Output of a DFT surrogate for real and hypothetical materials:

Calculations on intermetallic NbZn$_{2}$ [P6$_{3}$/mmc, hexagonal] with ML-r²SCAN yield a lowest bulk plasmon energy of 17 eV.

With ML-r²SCAN, we obtain for intermetallic Mg$_{9}$Cr$_{12}$Pd$_{8}$ [C2/m, monoclinic] a lowest bulk plasmon energy of 12 eV.

Calculations on Sc2Cu2Ni [P4/mbm] with ML-r²SCAN yield a lowest bulk plasmon energy of 13 eV.

Calculations on CrMoHfRh [P4mm] with ML-r²SCAN yield a lowest bulk plasmon energy of 12 eV.

With ML-r²SCAN, we obtain for intermetallic Hf$_{2}$Re$_{3}$Fe [R-3m, rhombohedral] a lowest bulk plasmon energy of 20 eV.

With ML-r²SCAN, we obtain for intermetallic NbNiRuPt [Pmmm, orthorhombic] a lowest bulk plasmon energy of 13 eV.

Calculations on intermetallic Ba$_{6}$Sr$_{2}$Mg$_{3}$Cu$_{9}$ [Cmcm, orthorhombic] with ML-r²SCAN yield a lowest bulk plasmon energy of 8 eV.

Calculations on intermetallic BaSrIn$_{12}$Ir$_{2}$ [P-31m, trigonal] with ML-r²SCAN yield a lowest bulk plasmon energy of 11 eV.

Calculations on intermetallic AuZn$_{2}$Bi [P4/nmm, tetragonal] with ML-r2SCAN+rVV10 yield a lowest bulk plasmon energy of 12 eV.

Calculations on Nb3Zn2 [I4/mmm] with ML-r²SCAN yield a lowest bulk plasmon energy of 18 eV.

With ML-r²SCAN, we obtain for the nickel iridium silicide Ni$_{3}$IrSi$_{2}$ [Pmc2$_{1}$, orthorhombic] a lowest bulk plasmon energy of 22 eV.

Calculations on intermetallic MgAgGa$_{14}$ [P4/mmm, tetragonal] with ML-r²SCAN yield a lowest bulk plasmon energy of 14 eV.